Surrogate-model predictions

2H-MoS$_{2}$ (P6$_{3}$/mmc, No. 194), defect pair of substitutional Sn on the Mo site and substitutional C on the S site by ML-predicted hybrid DFT (HSE06) → pairing energy (positive if bound) for n-type limit, E$_{F}$ = E$_{c}$ -0.37 eV
CuAu-type In$_{0.5}$Ga$_{0.5}$As, defect pair of substitutional Si on the Ga site and substitutional Fe on the In site, atomically ordered alloy by ML-hybrid DFT (HSE06) → pairing energy (positive if bound) for ($\mathrm{Fe_{In}}$-$\mathrm{Si_{Ga}}$)$^{1+}$ formed from $\mathrm{Fe_{In}}^{0}$ + $\mathrm{Si_{Ga}}^{1+}$ 0.02 eV
wurtzite ZnO (P63mc), B on Zn's site next to Te on O's site by ML-predicted hybrid DFT (HSE06) → pairing energy (positive if bound) for ($\mathrm{B_{Zn}}$-$\mathrm{Te_{O}}$)$^{1+}$ formed from $\mathrm{B_{Zn}}^{1+}$ + $\mathrm{Te_{O}}^{0}$ 0.85 eV
monoclinic ZrO$_{2}$ (P2$_{1}$/c, No. 14), defect pair of substitutional Hf on the Zr site and substitutional Be on the Zr site by estimated hybrid DFT (HSE06) → pairing energy (positive if bound) for ($\mathrm{Be_{Zr}}$-$\mathrm{Hf_{Zr}}$)$^{1+}$ formed from $\mathrm{Be_{Zr}}^{1+}$ + $\mathrm{Hf_{Zr}}^{0}$ 0.07 eV
wurtzite AlN (P6$_{3}$mc, No. 186), defect pair of substitutional Mn on the Al site and substitutional C on the N site by ML-estimated hybrid DFT (HSE06) → pairing energy (positive if bound) for ($\mathrm{C_{N}}$-$\mathrm{Mn_{Al}}$)$^{1+}$ formed from $\mathrm{C_{N}}^{0}$ + $\mathrm{Mn_{Al}}^{1+}$ 1.68 eV
wurtzite GaN (P6$_{3}$mc, No. 186), defect pair of substitutional O on the N site and a N-on-Ga antisite defect by estimated hybrid DFT (HSE06) → pairing energy (positive if bound) for neutral defects 2.42 eV
β-Ga2O3 (C2/m), Zn on Ga's site next to interstitial K by ML-hybrid DFT (HSE06) → pairing energy (positive if bound) for neutral defects 3.93 eV
ordered Hf$_{0.5}$Zr$_{0.5}$O$_{2}$ (Pc, No. 7), defect pair of interstitial F and substitutional Ta on the Hf site, atomically ordered alloy by ML-estimated hybrid DFT (HSE06) → pairing energy (positive if bound) for ($\mathrm{Ta_{Hf}}$-$\mathrm{F_{i}}$)$^{0}$ formed from $\mathrm{Ta_{Hf}}^{1+}$ + $\mathrm{F_{i}}^{1-}$ 0.24 eV
diamond-cubic Ge, defect pair of a substitutional S dopant and a substitutional La dopant by ML-estimated hybrid DFT (HSE06) → pairing energy (positive if bound) for ($\mathrm{La_{Ge}}$-$\mathrm{S_{Ge}}$)$^{1-}$ formed from $\mathrm{La_{Ge}}^{1-}$ + $\mathrm{S_{Ge}}^{0}$ 1.33 eV
C-type Y$_{2}$O$_{3}$, defect pair of interstitial O and substitutional Ba on the Y site by estimated hybrid DFT (HSE06) → pairing energy (positive if bound) for neutral defects 0.83 eV
HfSiO4 (I41/amd), N on O's site next to Sn on Hf's site by ML-hybrid DFT (HSE06) → pairing energy (positive if bound) for neutral defects 0.31 eV
baddeleyite-type HfO$_{2}$, defect pair of interstitial K and substitutional W on the Hf site by estimated hybrid DFT (HSE06) → pairing energy (positive if bound) for ($\mathrm{W_{Hf}}$-$\mathrm{K_{i}}$)$^{3-}$ formed from $\mathrm{W_{Hf}}^{3-}$ + $\mathrm{K_{i}}^{0}$ 1.29 eV